## film of Fe(111) on SrMg$_2$Sb$_2$(0001)
ML-r²SCAN+rVV10 with HSE06 band edges results
remark: this method failed a lab check
Φ$_{Bn}$: 0.34 eV

## AcGe2 [P6/mmm], (11-20) surface
ML-r²SCAN+rVV10 results
E$_{vac}$ − E$_F$: 3.48 eV

## In3GaO6 [R-3], Mg on Ga's site
ML-r²SCAN with HSE06 band edges results
remark: further charges may be stable
trap level E$_t$ − E$_v$ (−/0): 0.78 eV

## Si$_6$O [R$\bar{3}$m, #166]
ML-DFT (r2SCAN) results
effective mass of holes: 0.36 m_0

## a-Fe$_{0.52}$Al$_{0.27}$Ga$_{0.17}$Ta$_{0.04}$
ML-DFT (r2SCAN) results
remark: a learned potential made the glass
energy of formation: -0.04 eV atom⁻¹

## BaCd$_2$GaP [I4mm, #107]
ML-DFT (r2SCAN) results
plasma frequency: 3.19 eV

## Y$_9$Zn$_3$Ga$_{10}$C$_{14}$ [P2/c, #13]
ML-DFT (r2SCAN) results
estimated band gap E$_g$: 0.00 eV

## film of largely disordered Zr$_3$Ir on a-Al$_2$O$_3$
ML-DFT (r2SCAN) results
remark: a learned potential made the glass; this method failed a lab check
Φ$_m$,eff: 3.62 eV

## Ba2Ni4ZnGe3 [P-4m2]
ML-DFT (r2SCAN) results
E$_f$: -0.35 eV atom⁻¹

## TaCoP [Pnma, #62]
ML-DFT (r2SCAN) results
remark: without LO-TO splitting
highest-frequency Γ mode without LO–TO splitting: 420 cm-1

## CuNiHfO$_4$ [Pc, #7]
ML-r²SCAN+U results
elastic shear modulus: 65 GPa

## Ba$_5$MgO$_6$ [C2/m, #12]
ML-hybrid DFT (HSE06) results
estimated band gap E$_g$: 3.40 eV

## Sr$_{10}$Ta$_3$V$_2$N$_5$O$_{15}$ [P$\bar{1}$, #2]
ML-DFT (r2SCAN) results
E$_f$: -2.73 eV atom⁻¹

## TlMnAlF6 [P312]
ML-r²SCAN+U results
electron effective mass m*: 0.73 m_0

## BaNiRhAs$_2$ [I$\bar{4}$m2, #119], (001) surface plane
ML-DFT (r2SCAN) results
surface energy γ: 0.69 J/m²

## Co$_2$Si(101)/RbHoSe$_2$(10$\bar{1}$4) stack
ML-r²SCAN+rVV10 results
remark: this method failed a lab check
separation work: 1.30 J/m²

## single-layer PdS$_2$ supported on Tl(10$\bar{1}$0)
ML-r²SCAN+rVV10 with HSE06 band edges results
remark: this method failed a lab check
Φ$_{Bn}$: 0.43 eV

## Cu2Ni2O5 [C2/m], (010) surface
ML-RPBE results
H adsorption energy (RPBE): -1.47 eV

## film of Ga$_3$Ni on a-SiO$_2$
ML-DFT (r2SCAN) results
remark: a learned potential made the glass
rigid work of separation: 0.05 J/m²

## single-layer h-BN supported on 1T-TaS$_2$
ML-r²SCAN+rVV10 results
unrelaxed W$_{sep}$: 0.28 J/m²

## CsMnSb [P4/nmm, #129]
ML-r²SCAN+rVV10 and HSE06 results
static dielectric constant: 10.1

## melt-quenched amorphous Ge$_{0.59}$Se$_{0.06}$S$_{0.35}$
ML-r²SCAN+rVV10 results
remark: a learned potential made the glass
energy of formation: -0.07 eV atom⁻¹

## BiInP$_2$ [P$\bar{4}$m2, #115], missing In atom ($\mathrm{V_{In}}$), growth conditions most conducive to defect formation
ML-r²SCAN with HSE06 band edges results
remark: further charges may be stable
midgap formation energy: 1.82 eV

## C$_{22}$H$_{38}$Cl$_2$O$_8$P$_2$Pt [P$\bar{1}$, #2]
ML-hybrid DFT (HSE06) results
electronic contribution to the dielectric constant: 2.61

## interface of InP with GaAs$_{0.875}$Sb$_{0.125}$, coherently strained to (001)-oriented GaAs
ML-HSE06+SOC results
remark: this method failed a lab check
band offset VBM(first layer) − VBM(second layer): -0.49 eV

## La15Si8Bi5I3BrF4 [C2/c]
ML-DFT (r2SCAN) results
E$_f$: -1.60 eV atom⁻¹

## Zn$_6$CdGeSe$_8$ [Pbca, #61], (011) surface plane, from the bulk band edges
ML-hybrid DFT (HSE06) results
VBM depth below vacuum: 5.70 eV

## RaSn$_3$Se$_4$ [P2$_1$/c, #14]
ML-r²SCAN+rVV10 results
bulk modulus B$_0$: 28.4 GPa

## HfCoSi [Pnma]
ML-DFT (r2SCAN) results
bulk modulus B$_0$: 181 GPa

## film of Ti(0001) on Li$_2$O(110) (antifluorite type)
ML-r²SCAN+rVV10 with HSE06 band edges results
Φ$_{Bn}$: 2.33 eV

## P63/mmc Ti(0001) on Fm-3m NaBr(110)
ML-r²SCAN+rVV10 results
remark: this method failed a lab check
separation work: 0.82 J/m²

## Na$_8$Ba$_3$SrMg$_4$(PO$_4$)$_8$ [P$\bar{1}$, #2]
ML-hybrid DFT (HSE06) results
estimated band gap E$_g$: 6.99 eV